Output of a DFT surrogate for known or invented materials (not calculations)

| Formula | Symmetry | System | Theory | Remark | Result |
|---|---|---|---|---|---|
| KTa0.25Sb0.75O3/NaTaO3 on PbZr0.5Sn0.5O3(001) | - | - | an ML model of a dielectric-dependent hybrid + SOC | this method failed a lab check | ΔE_v (KTa0.25Sb0.75O3 relative to NaTaO3) -0.19 eV |
| monoclinic Cu2HgSiTe3Se | No. 8 | - | ML-r²SCAN+rVV10 | - | κ_L (avg., isotopically pure, 300 K, r2SCAN-BTE) 1.58 W/mK |
| crystalline NbYC2 gate electrode on a-ZrO2, with 4.5 interfacial O atoms per nm² | - | - | ML-r²SCAN | a learned potential made the glass | rigid work of separation 3.77 J/m² |
| Tl2SnSiSe4 | I-42m | - | ML-r²SCAN and r²SCAN+rVV10 | - | ε(0) 32.4 |
| orthorhombic PbCuGe2O6 | No. 61 | - | ML-r²SCAN+U | - | E_form -1.59 eV/atom |
| hexagonal Y3RhPd5 | No. 189 | Pd–Rh exchange defect, charge: 0 | ML-r²SCAN | - | close anti-site pair energy 0.11 eV |
| In0.625Ga0.375As/InAs0.9375Sb0.0625 on InAs0.625Sb0.375(001) | - | - | ML-HSE06 + SOC | this method failed a lab check | ΔE_c (InAs0.9375Sb0.0625 relative to In0.625Ga0.375As) 0.01 eV |
| a-Al0.9Nd0.1O0.91N0.39/GaN gate stack | - | - | ML-r²SCAN with hybrid band edges | a learned potential made the glass; this method failed a lab check; 4f levels left out | ΔE_c (barrier for electrons) 1.90 eV |
| orthorhombic Cu3Sn (001) covered by fcc Au (100) | - | - | ML-r²SCAN+rVV10 | this method failed a lab check | work of separation (WoS) 2.33 J/m² |
| Ba2NiTeO6 | P-31c | - | ML-r²SCAN+U+rVV10 | - | shear modulus μ 51 GPa |
| amorphous 72Ta2O5·28Y2O3 | - | - | ML-r²SCAN+rVV10 | a learned potential made the glass | Young modulus 97 GPa |
| rhombohedral Mg9Mo7O24(0001) surface | No. 148 | - | ML-GGA-PBEsol | - | γ_surf 1.13 J/m² |
| trigonal Ti4Sn2N3 | No. 164 | - | ML-HSE | - | predicted band gap 0.00 eV |
| Zn2Cd4BiPt2Pb | Pn-3m | (111) surface | ML-r²SCAN | - | γ_surf 0.66 J/m² |
| ScTaO4 | Cmc21 | at 300 K | ML-r²SCAN+U | - | lattice thermal conductivity κ_pure of isotopically pure material 6.9 W/mK |
| K2TlGdI6 | C2 | - | ML-r²SCAN+rVV10 | - | average electron effective mass 19.1 m₀ |
| orthorhombic CsGeON(110) surface | No. 46 | - | ML-r²SCAN | - | ionization potential (IP) 2.75 eV |
| cubic Nb6InAl | No. 200 | - | ML-r²SCAN | - | plasma frequency 3.98 eV |
| monoclinic Hg5CuS8 | No. 5 | Vac_S (q = 0) defect, S-rich | ML-r²SCAN+rVV10 | - | defect formation energy 0.21 eV |
| orthorhombic NaMg2TcN4 | No. 31 | - | ML-r²SCAN | - | valence-band hole effective mass 3.8 m₀ |
| amorphous 75.4SiO2·9.3Ta2O5·15.3BaO | - | - | ML-r²SCAN with HSE06's shift | a learned potential made the glass; this method failed a lab check | predicted Tauc gap energy E_T 5.41 eV |
| amorphous Si50Te6Se44 | - | - | ML-HSE | a learned potential made the glass | predicted band gap excluding tail states 2.34 eV |
| monoclinic Cs2ThS3(10-1) surface | No. 12 | - | ML-r²SCAN+rVV10 | - | ionization potential (IP) 4.46 eV |
| tetragonal Sr2Ti2Y2OF2 | No. 139 | Vac_O (q = 0) defect, O-rich | ML-r²SCAN | - | defect formation energy 6.78 eV |